Surrogate-model predictions

a film of AuSn<sub>4</sub>(110) [Ccce] on LaP(100) [Fm-3m] was studied in ML-predicted r²SCAN+rVV10 (remark: this method failed a lab check: work of separation), where its work per unit area to separate the interface into two free surfaces equals 1.11 J/m².